Q: What does ML-r²SCAN+rVV10 give for melt-quenched amorphous Se74Sb14Ge12 (remark: a learned potential made the glass)?
A: The per-atom formation energy is -0.10 eV per atom.

Q: What does ML-r²SCAN+rVV10 give for amorphous Sr49Ti32Si19 oxide (remark: a learned potential made the glass)?
A: The per-atom formation energy is -3.32 eV per atom.

Task: estimate the ML-r²SCAN+rVV10 result for amorphous Hf85Cu9La6 oxide (remark: a learned potential made the glass).
Answer: per-atom formation energy -3.60 eV per atom

Task: estimate the ML-r²SCAN+rVV10 result for melt-quenched amorphous SiO2-TiO2 (28 mol% TiO2, balance SiO2) (remark: a learned potential made the glass).
Answer: per-atom formation energy -3.04 eV per atom